ML estimates for materials that may not exist:

Formula, Symmetry, System, Theory, Remark, Result
glassy Sr₂₄.₆Si₁₂.₇Al₅.₁O₅₇.₆, -, -, ML-hybrid DFT (HSE06), a learned potential made the glass, estimated bandgap with tail states 4.94 eV
Sr6TeSe2S3, Pc, -, ML-r²SCAN and r²SCAN+rVV10, -, low-frequency dielectric constant 10.9
Y4O4NF, P-3m1, -, ML-DFT (r2SCAN), -, G 63 GPa
amorphous Hf69Sr20Zr11 oxynitride with 6% N, -, -, ML-r²SCAN with HSE06's shift, a learned potential made the glass; this method failed a lab check, estimated Tauc optical gap 4.57 eV
In0.5625Ga0.4375As/MgS0.625Se0.1875Te0.1875 on InP(001), -, -, ML-HSE06 + SOC, this method failed a lab check, ΔE_c (MgS0.625Se0.1875Te0.1875 relative to In0.5625Ga0.4375As) 1.17 eV
CaZrBr6, C2/m, -, ML-r²SCAN and HSE06, -, electronic contribution to the dielectric constant 3.52
amorphous Hf18.9Si15.5Zr3.4O34.8N27.3, -, -, ML-DFT (r2SCAN), a learned potential made the glass, static dielectric constant 16.0
aluminum, Fm-3m, dilute Pt impurity, ML-DFT (r2SCAN), -, solution enthalpy referenced to the pure solute element -2.11 eV